Estimates for ideal, clean interfaces

According to ML-estimated r2SCAN+rVV10, In(101) on NaF(110) (rock salt structure) (remark: this method failed a lab check: a work of adhesion's change between two substrates) has a work of separation of 0.44 J/m².

According to ML-estimated r2SCAN+rVV10, a Cr (110) (Im-3m)/GeO2 (110) (P4_2/mnm) stack (remark: this method failed a lab check: work of separation) has a work of separation of 2.54 J/m².

At the ML-estimated r2SCAN+rVV10 level, a Si3N4 (10-10) (P6_3/m)/LiNbO2 (0001) (P6_3/mmc) stack shows a work of separation of 2.08 J/m².

According to ML-estimated r2SCAN+rVV10, a TaN (10-10) (P-6m2)/PaAs (100) (Fm-3m) stack has a work of separation of 2.02 J/m².

According to ML-estimated r2SCAN+rVV10, an Y3Ge5 (001) (Fdd2)/Sr3P4 (100) (Fdd2) stack (remark: this method failed a lab check: work of separation) has a work of separation of 1.71 J/m².

At the ML-estimated r2SCAN+rVV10 level, a NbAu2 (10-10) (P6/mmm)/NaCl (100) (Fm-3m) stack (remark: this method failed a lab check: work of separation) shows a work of separation of 0.69 J/m².

According to ML-estimated r2SCAN+rVV10, a RbLuSe2 (10-14) (R-3m)/ZnSnSb2 (110) (I-42d) stack has a work of separation of 0.46 J/m².

According to ML-estimated r2SCAN+rVV10, a BiOCl (001) (P4/nmm)/RbAu (110) (Pm-3m) stack has a work of separation of 0.33 J/m².

At the ML-estimated r2SCAN+rVV10 level, a Co2B (101) (I4/mcm)/PtTe2 (0001) (P-3m1) stack shows a work of separation of 1.71 J/m².

According to ML-estimated r2SCAN+rVV10, a Cu2GeTe3 (121) (Imm2)/PbSb2O6 (11-20) (P-31m) stack (remark: this method failed a lab check: work of separation) has a work of separation of 0.96 J/m².

According to ML-estimated r2SCAN+rVV10, a FeNi3 (100) (Pm-3m)/SrRuO3 (010) (Pnma) stack has a work of separation of 3.57 J/m².

According to ML-estimated r2SCAN+rVV10, a Ga2O3 (100) (C2/m)/CuRhO2 (10-11) (R-3m) stack has a work of separation of 1.47 J/m².

At the ML-estimated r2SCAN+rVV10 level, a HgPo (100) (Fm-3m)/K3AuO (110) (Pm-3m) stack (remark: this method failed a lab check: work of separation) shows a work of separation of 0.54 J/m².

At the ML-estimated r2SCAN+rVV10 level, an Ir (110) (Fm-3m)/HfSi2 (010) (Cmcm) stack shows a work of separation of 6.32 J/m².

According to ML-estimated r2SCAN+rVV10, a TmTl (110) (Pm-3m)/Si (100) (Fd-3m) stack (remark: this method failed a lab check: work of separation) has a work of separation of 2.13 J/m².

At the ML-estimated r2SCAN+rVV10 level, a Cr (110) (Im-3m)/Hf5Ge3 (10-11) (P6_3/mcm) stack shows a work of separation of 3.37 J/m².

According to ML-estimated r2SCAN+rVV10, a Hf (10-11) (P6_3/mmc)/MoB (001) (I4_1/amd) stack has a work of separation of 4.77 J/m².

According to ML-estimated r2SCAN+rVV10, P63/mmc Ti2InN(10-10) on R3m NiS(10-11) has a work of separation of 1.79 J/m².

At the ML-estimated r2SCAN+rVV10 level, a W (111) (Im-3m)/LaZn (110) (Pm-3m) stack shows a work of separation of 3.36 J/m².

According to ML-estimated r2SCAN+rVV10, a TaN (10-11) (P-6m2)/MnAs (10-10) (P6_3/mmc) stack has a work of separation of 2.55 J/m².

At the ML-estimated r2SCAN+rVV10 level, the N-terminated ε-TaN-type TaN (11−21)/Al (001) interface (remark: this method has passed no lab check, and failed one on pairs that react) shows a work of separation of 2.47 J/m².

At the ML-estimated r2SCAN+rVV10 level, an InN (11-20) (P6_3mc)/Mg2NF (001) (I4_1/amd) stack shows a work of separation of 1.86 J/m².

According to ML-estimated r2SCAN+rVV10, a CaO2 (001) (I4/mmm)/RbGeI3 (110) (Pm-3m) stack has a work of separation of 0.19 J/m².

According to ML-estimated r2SCAN+rVV10, C2/c ZnSiO3(110) on F-43m ZnS(110) has a work of separation of 0.45 J/m².